Please note that all values here are machine-learned estimates of the indicated method's results, not actual calculations or measurements. Some random noise has been added.

Next is Sb on a host lattice site at the interface of Si(001) with an overlayer of alpha-FeSi2 (tetragonal) (remark: an idealized interface), where ML-estimated r2SCAN puts the segregation energy (minimum dopant energy over interface sites minus its energy within the semiconductor) at -0.10 eV.
In this work, the bulk-to-interface transfer energy (dopant energy at the best interface site minus that in the semiconductor) for a substitutional As atom at the plane of contact between Ni3Ge and Si(110) (remark: an idealized interface) at the ML-estimated r2SCAN level is -0.8 eV.
Using ML-estimated r2SCAN, we find that the segregation energy for a single vanadium interstitial at the interface of BaGe6 (relaxed from COD 4341768) on Si(001) (remark: an idealized interface) is -1.4 eV.
Estimated segregation energy (energy change on moving the dopant from inside the semiconductor to its most stable interface site) for Ag at an interstitial site at an interface site in the IrSi/SiGe(001) stack (remark: an idealized interface) (ML-estimated r2SCAN): -1.85 eV.
